Approximate values: calculated results with some random noise added.

When As replacing Ge at site 5 of an amorphous Ti0.50(Si,Ge)0.50 film in contact with Si0.5Ge0.5 (sample 11, coordination: 2 Ti, 2 Ge, 2 Si) is treated with approximate r2SCAN (VASP, relaxed), the shift of the electron barrier is -0.04 eV.
For reference, the approximate r²SCAN migration barrier (in all three dimensions) for nitrogen interstitial migration in gallium phosphide (GaP) (singly negative) is 1.87 eV.
In this work, the energy relative to the main interface site (in place of In, in the second atomic layer of In0.5Al0.5As) for Sn replacing Al or In at the interface of In0.5Al0.5As grown on InP(001) (1.43×10¹⁴/cm²) at the approximate r²SCAN level is 0.08 eV.
For substitutional P on Si site 1 (2 Ge and 2 Si neighbors) in layer 3 of the a-Ti0.50(Si,Ge)0.50/Si0.5Ge0.5 interface (sample 9), the segregation energy from the bulk at the approximate HSE06 + spin-orbit coupling level of theory is about -0.4 eV.
The predicted segregation energy (from the interior of Ge) for a substitutional S impurity (Ge or Si site) at the Ge-on-Si(001) interface (1.69×10¹⁴/cm²), using approximate r²SCAN, is -0.07 eV.
For a system consisting of a lanthanum dopant on an aluminum site paired with a magnesium dopant on an aluminum site in alpha-aluminum oxide (R-3c), the approximate HSE06 binding energy (positive if they attract) (La_Al(0) + Mg_Al(-1) → La_Al–Mg_Al(-1)) is about 0.0 eV.
